Calculated results with some random noise added

Calculations on a single Ti atom replacing Hf directly beside the V_Hf defect in monoclinic HfO2 (space group P21/c) with approximate HSE06 (remark: the host may rearrange around Ti_Hf–v_Hf(0); the host may rearrange around Ti_Hf–v_Hf(-1); Ti_Hf–v_Hf can rearrange into a lower defect) yield a 0/-1 thermodynamic level (from VBM) of 2.38 eV.

Calculations on Cl on O's site next to a vacancy of Al in α-Al2O3 with approximate HSE06 (remark: Cl_O–v_Al can rearrange into a lower defect; v_Al can rearrange into a lower defect) yield a binding energy (positive if they attract) (Cl_O(+1) + v_Al(-1) → Cl_O–v_Al(0)) of 3.08 eV.

Calculations on diffusing Mn interstitials with charge +1 in ZnSe (zinc-blende, unpaired electrons: 4) with approximate r2SCAN yield a migration barrier (in all three dimensions) of 0.32 eV.

Calculations on interstitial H in the first coordination shell of one C atom in place of a host O atom in monoclinic ZrO2 with approximate HSE06 yield a ε(+1/-1) above the valence band maximum of 3 eV.

Calculations on a vacancy of Te next to a vacancy of Te in zinc-blende CdTe with approximate HSE06 yield a binding energy at E_F = the conduction band's bottom of 0.47 eV.

With approximate HSE06, we obtain for the Zn vacancy with substitutional N on the O site as its nearest neighbour in crystalline InGaZnO4, with Ga and Zn ordered in rows (remark: N_O–v_Zn(+3) can rearrange into a lower defect; the host may rearrange around N_O–v_Zn(+3); N_O–v_Zn(+2) can rearrange into a lower defect; the host may rearrange around N_O–v_Zn(+2); N_O–v_Zn can rearrange into a lower defect) a +3/+2 charge-state transition energy above the VBM of 1.6 eV.

With approximate r2SCAN, we obtain for interstitial B in TaC (rock-salt) a migration enthalpy (in all three dimensions) of 1.38 eV.

With approximate HSE06, we obtain for an aluminum atom occupying a boron site paired with aluminum in place of one boron atom in bulk hexagonal BN (remark: Al_B–Al_B(0) has rearranged away from the named sites) a +1/0 transition level relative to the CBM (downward) of 5.18 eV.

Calculations on the B-on-Al substitution directly beside an interstitial H atom in wurtzite AlN (space group P63mc) with approximate HSE06 yield a binding energy in the neutral charge state of 1.01 eV.

Calculations on Ni on interstitial sites carrying total charge +2 in Y3Al5O12 (garnet, unpaired electrons: 2) with approximate HSE06 yield a rate-limiting migration barrier (in all three dimensions) of 0.36 eV.

Calculations on the As_Si-Pt_Si pair in diamond cubic Si (space group Fd-3m) with approximate HSE06 yield a binding energy (positive if they attract) (As_Si(+1) + Pt_Si(-1) → As_Si–Pt_Si(0)) of 0.71 eV.

Calculations on Be on Ga's site next to interstitial H in zinc-blende GaSb with approximate HSE06 yield a neutral complex dissociation energy of 1.32 eV.

With approximate HSE06, we obtain for Ga on Si's site next to interstitial H in α-quartz SiO2 a charge-conserving binding energy for Ga_Si(-1) + H_i(+1) → Ga_Si–H_i(0) of 1.92 eV.

With approximate HSE06, we obtain for N on P's site next to Te on P's site in zinc-blende GaP (remark: the host may rearrange around N_P–Te_P(-1)) a (+1/-1) level measured from the valence band maximum of 1.36 eV.

Calculations on Mg substituting for Ga as a nearest neighbour of Si on the Ga sublattice in ZB GaAs with approximate HSE06 yield a binding energy of the neutral pair of 1.49 eV.

Calculations on the Al_Sn-Ga_Sn complex in cassiterite (SnO2) with approximate HSE06 (remark: the host may rearrange around Al_Sn–Ga_Sn(0)) yield a neutral binding energy of 0.47 eV.

Calculations on one Y atom in place of a host Ti atom paired with Y on the Ti sublattice at nearest-neighbour distance in anatase TiO2 with approximate HSE06 (remark: the host may rearrange around Y_Ti–Y_Ti(+2); the host may rearrange around Y_Ti–Y_Ti(+1)) yield a +2/+1 transition level relative to the CBM (downward) of 2.82 eV.

Calculations on vanadium interstitial migration in fluorite-type calcium fluoride (space group Fm-3m, No. 225) (q = +3, unpaired electrons: 2) with approximate HSE (remark: r2SCAN's barrier changed by -0.44 eV from the smaller supercell to the larger, so it may not be converged in the cell's size) yield a migration barrier in all three dimensions of 2.36 eV.

With approximate HSE06, we obtain for Be occupying one Si site and the Ge_Si substitutional defect on neighbouring sites in 4H-SiC an energy lowering upon pairing, Be_Si(-2) + Ge_Si(0) → Be_Si–Ge_Si(-2) of 0.32 eV.

Calculations on B substituting for Be directly beside the B-on-Be substitution in wurtzite BeO with approximate HSE06 (remark: the host may rearrange around B_Be–B_Be(-4); B_Be–B_Be(-4) may not be converged) yield a complex binding energy for total charge -4 of 2.38 eV.

With approximate HSE06, we obtain for a single Y atom replacing Zr and Y occupying one Zr site side by side in HfZrO4 (space group Pc) (an ordered alloy) a ε(0/-2) above the valence band maximum of 0.99 eV.

With approximate HSE06, we obtain for Ge substituting for Ga with a single F atom replacing N as its nearest neighbour in wurtzite GaN (space group P63mc) an energy lowering upon pairing, F_N(0) + Ge_Ga(+1) → F_N–Ge_Ga(+1) of 0.72 eV.

Calculations on Al in place of one Si atom paired with Mg on the Si site in beta-Si3N4 with approximate HSE06 yield a binding energy (positive if they attract) (Al_Si(0) + Mg_Si(0) → Al_Si–Mg_Si(0)) of 0.43 eV.

With approximate HSE06, we obtain for the Sn_Ge-F_i complex in diamond-cubic Ge (space group Fd-3m) a E_B (neutral) of 0.21 eV.

Calculations on Ru(i) with charge 0 in WS2 (space group P63/mmc) (bulk 2H, unpaired electrons: 2) with approximate r2SCAN yield a hopping barrier for long-range diffusion (within the (0 0 1) plane) of 0.45 eV.

With approximate HSE06, we obtain for a complex of Ge substituting for La and a vacant La site in hexagonal La2O3 (remark: the host may rearrange around Ge_La–v_La(+1); Ge_La–v_La can rearrange into a lower defect; the host may rearrange around v_La(0)) a binding energy of the +1 complex of 0.1 eV.

With approximate HSE06, we obtain for one H atom in an interstitial position as a nearest neighbour of the F-on-O substitution in zircon-type ZrSiO4 a pair binding energy (F_O(+1) + H_i(-1) → F_O–H_i(0)) of 1.21 eV.

Calculations on Sc on Mg's site next to Sc on Mg's site in MgO (space group Fm-3m) with approximate HSE06 yield a binding energy with the Fermi level at the conduction band's bottom of 0.83 eV.

Calculations on the 0 state of the Mn interstitial in C (diamond-cubic, unpaired electrons: 1) with approximate HSE06 (remark: If the spin changes on the way, to 3 unpaired electrons, the barrier in r2SCAN could be as low as 1.38 eV; If the spin changes on the way, to 3 unpaired electrons, the barrier in HSE06 could be as low as 0.82 eV) yield a migration barrier (in all three dimensions) of 1.55 eV.

Calculations on Ta_Nb with a neighbouring V_Nb in Nb (bcc) with approximate r2SCAN yield a long-range migration barrier (in all three dimensions) of 0.53 eV.